Surrogate-model predictions for real and hypothetical materials

When tetragonal double perovskite Ba₂HoTaO₆ is calculated with ML-HSE06 hybrid DFT, the electronic permittivity is 4.07.
When Ag₂Cr₃Hf₄Si₃O₂₄ in P1 is calculated with ML-r2SCAN meta-GGA, the static dielectric constant is 10.1.
When Bi₆Fe₄O₁₅ in P1 is calculated with ML-r2SCAN+U (remark: without LO-TO splitting), the highest zone-center phonon is 700 cm-1.
We ran ML-r2SCAN meta-GGA on SrZn(SO₄)₂ in R-3 and found that its electronic permittivity is 2.83.
When CrMn₂Ru₅ in Cm is calculated with ML-r2SCAN meta-GGA, the shear modulus is 110 GPa.
When the β-Al₀.₇₅In₀.₅Ga₀.₇₅O₃–β-AlGaO₃ heterointerface, pseudomorphic on β-AlGaO₃(010) is calculated with an ML model of a dielectric-dependent hybrid + SOC (remark: this method failed a lab check), the electron barrier from the first layer into the second is 1.32 eV.
We ran ML-r2SCAN meta-GGA on W4SiTe8 in F-43m and found that its shear modulus is 44.6 GPa.
When I₂Bi₂H in Cmce is calculated with ML-DFT (PBEsol), the bulk modulus is 15.5 GPa.
We ran ML-r2SCAN meta-GGA on an isolated Rh solute atom in Te in I4/mmm and found that its heat of solution from its element is -0.75 eV.
We ran ML-r2SCAN meta-GGA on the (01-15) surface plane of Sc₄MgRu₂Ga in R-3m and found that its adsorption energy of CO by r2SCAN is -2.70 eV.
We ran ML-r2SCAN+rVV10 on the (116) surface plane of Cd₃SSe₂ in I-4m2 and found that its ionization potential is 6.05 eV.
We ran ML-r2SCAN meta-GGA on Zn₂Be₅O₇ in C2 and found that its hole mass is 2.07 m_e.
We ran ML-PBEsol + SOC on PtV₄N₃ in P6₃/mmc and found that its resistivity at 300 K is 33.5 μΩ cm.
We ran ML-DFT (PBEsol) on TaW₃ in C2/m and found that its bulk modulus is 291 GPa.
When an ErZn₁₂ contact to GaP(001) is calculated with ML-r2SCAN meta-GGA, the interface energy is 0.67 J/m².
When Sr₂CdWO₆ in I4/m is calculated with ML-r2SCAN meta-GGA (remark: without LO-TO splitting), the highest zone-center phonon is 824 cm-1.
We ran ML-r2SCAN+rVV10 on Li₂GeSe₃ in Cmc2₁ (remark: without LO-TO splitting) and found that its highest zone-center phonon is 383 cm-1.
When Ca₂Cu₁₀Si₃Pd₅Pb in P4/mmm is calculated with ML-r2SCAN meta-GGA, the resistivity at 300 K is 16.4 μΩ cm.
When amorphous Si67Ti33 oxide is calculated with an ML model of a learned potential, the density is 2.59 g/cm³.
When DySbTe₃ in P2/m is calculated with ML-r2SCAN meta-GGA, the bulk modulus is 21.0 GPa.
When CoMg₄Cu₅ in P4/mmm is calculated with ML-r2SCAN meta-GGA, the predicted band gap is 0.00 eV.
When Ni₂MnP in I4/mmm is calculated with ML-r2SCAN meta-GGA, the bulk modulus is 174 GPa.
When Sn₇TaN₈ in Fm-3m is calculated with ML-r2SCAN meta-GGA, the mean linear thermal expansion at 300 K is 12.3 ppm/K.
When P₇WO₁₆ in Aem2 is calculated with ML-r2SCAN and r2SCAN+rVV10, the static dielectric constant is 5.41.